Estimates for ideal, clean interfaces

Crystal; Method; Remark; Work of separation [J/m²]
Fm-3m Rh(100) on R-3m Y2C(10-14); ML-estimated r2SCAN+rVV10; -; 3.8
niobium diantimonide (20-1)/SnSb2Te4(0001); ML-estimated r2SCAN+rVV10; this method failed a lab check: work of separation; 0.4
nickel monoaluminide (110)/TaN-terminated tantalum nitride (10−11) (tungsten carbide structure); ML-estimated r2SCAN+rVV10; this method has passed no lab check, and failed one on pairs that react; 2.9
thulium(10-11)/zirconium diboride (10-11); ML-estimated r2SCAN+rVV10; -; 3.2
C2/c SrGeO3(11-1) on Fm-3m PrN(100); ML-estimated r2SCAN+rVV10; -; 0.7
Mo3Ga(100)/Ti2Se(100); ML-estimated r2SCAN+rVV10; -; 3.6
zirconium dihydride (101)/cobalt disilicide (110); ML-estimated r2SCAN+rVV10; -; 2.8
LaGa2(10-11)/molybdenum phosphide (10-10); ML-estimated r2SCAN+rVV10; -; 2.2
boron phosphide (110)/lanthanum gallate (001); ML-estimated r2SCAN+rVV10; -; 1.7
Cr(110) on IrO2(100) (rutile structure); ML-estimated r2SCAN+rVV10; this method has passed no lab check, and failed one on pairs that react; 4.8
R-3m As(0001) on Cmce Ga(111); ML-estimated r2SCAN+rVV10; -; 0.8
chromium(110)/ditungsten boride (101) (CuAl2 type); ML-estimated r2SCAN+rVV10; this method has passed no lab check, and failed one on pairs that react; 4.6